Q: What does ML-HSE06 + spin-orbit coupling give for the InGaAs (31.25% In)/AlGaAs (18.75% Al) heterojunction on GaAs(001) (remark: this method failed a lab check)?
A: The VBO (In0.3125Ga0.6875As − Al0.1875Ga0.8125As) is 0.24 eV.

Task: estimate the ML-r2SCAN result for the Ba-Mg-Au compound BaMg3Au2 (space group P6/mmm, No. 191).
Answer: shear elastic modulus 19.7 GPa

Task: estimate the ML-r2SCAN+rVV10 with HSE06 band edges result for a rhombohedral Sr3P2O8(01-12)/hexagonal InN(11-20) stack.
Answer: VBO (Sr3P2O8 − InN) -2.25 eV

Task: estimate the ML-r2SCAN result for a crystalline Ru3Tl electrode on a-HfO2, with 7 interfacial O atoms per nm² (remark: a learned potential made the glass; this method failed a lab check).
Answer: EWF 5.40 eV

Q: What does ML-r2SCAN give for Y2InNb3Ge4 (space group P4mm)?
A: The predicted band gap E_g is 0.00 eV.

Q: What does an ML model of a dielectric-dependent hybrid + spin-orbit coupling give for the Ba0.5Pb0.5HfO3/BaZr0.75Sn0.25O3 heterojunction on SrTiO3(001) (remark: this method failed a lab check)?
A: The CBO (BaZr0.75Sn0.25O3 − Ba0.5Pb0.5HfO3) is 0.93 eV.

Task: estimate the ML-r2SCAN+rVV10 with HSE06 band edges result for I4/mmm CsAuCl3(001) on Cmcm BaZnOS(010).
Answer: VBO (CsAuCl3 − BaZnOS) 0.27 eV

Q: What does ML-r2SCAN give for the (100) surface of Zr6Mn2GaPt9 (space group P422)?
A: The workfunction is 4.18 eV.

Task: estimate the ML-r2SCAN+rVV10 with HSE06 band edges result for P63/mmc Ti3Al(0001) on F-43m GaP(110) (remark: this method failed a lab check).
Answer: Φ_Bn 1.00 eV

Q: What does ML-r2SCAN+D3 give for melt-quenched amorphous Si13As10Te19Se58 (remark: a learned potential made the glass)?
A: The predicted E_gap (excl. tail states) is 1.56 eV.

Q: What does ML-HSE06 give for the copper indium chloride CuIn3Cl8 (space group C2/m, No. 12)?
A: The predicted band gap E_g is 2.20 eV.

Task: estimate the ML model of a dielectric-dependent hybrid + spin-orbit coupling result for the β-(Al0.75Ga0.25)2O3/β-Al0.25In0.25Ga1.5O3 heterojunction on β-Ga2O3(001) (remark: this method failed a lab check).
Answer: VBO (β-Al1.5Ga0.5O3 − β-Al0.25In0.25Ga1.5O3) -0.28 eV

Q: What does ML-r2SCAN+rVV10 give for Cs2CdSnTe4 (space group Fddd) (temperature: 300)?
A: The Tr(κ_L)/3 of the isotopically pure material at room temperature (BTE, r2SCAN functional) is 0.310 W/(m·K).

Q: What does ML-HSE06 give for O vacancy in ZnO (space group Fm-3m) (remark: further charges may be stable)?
A: The (+1/0) donor level above the valence band is 2.19 eV.

Task: estimate the ML-r2SCAN+rVV10 result for a film of phase III KNO3(11-20) on rhombohedral Al2O3(01-12) (remark: this method failed a lab check).
Answer: work of interfacial separation 0.76 J m-2

Task: estimate the ML-r2SCAN result for MgAs2O4 (space group P42/mbc) (at 300 K).
Answer: lattice contribution to thermal conductivity in the isotopically pure limit 7.3 W/(m·K)

Q: What does ML-r2SCAN+D3 give for amorphous As36Si11Ga4Te32Se17 (remark: a learned potential made the glass)?
A: The predicted E_gap (excl. tail states) is 1.30 eV.

Q: What does ML-r2SCAN+rVV10 give for an AgSbTe3As(001) slab (space group Cmcm, No. 63)?
A: The workfunction is 4.74 eV.

Task: estimate the ML-r2SCAN on a learned potential's paths result for Ca migration by the vacancy mechanism in CaAgAs (space group P4/nmm) (charge: 2, path: the easiest).
Answer: activation energy for migration 1.22 eV

Task: estimate the ML-r2SCAN result for the yttrium vanadium molybdenum oxide YVMoO7 (space group P4mm, No. 99) (for T = 300 K).
Answer: lattice contribution to thermal conductivity in the isotopically pure limit 1.73 W/(m·K)

Task: estimate the ML-r2SCAN result for Ba7Sr2Mn28Si14Ag23 (space group P1, No. 1).
Answer: predicted band gap E_g 0.00 eV

Task: estimate the ML-r2SCAN+rVV10 result for bilayer HfZrS4 (remark: this method failed a lab check).
Answer: interlayer separation energy 0.274 J m-2

Q: What does ML-DD-RSH-CAM give for a nitrogen vacancy (VN) in indium aluminum nitride InAl3N4 (space group Pm, No. 6) (remark: further charges may be stable)?
A: The acceptor ionization energy (0/−1) is 4.28 eV.

Q: What does ML-r2SCAN give for the (112) surface of Hf2ScTiMn4 (space group I4/mmm)?
A: The workfunction is 3.61 eV.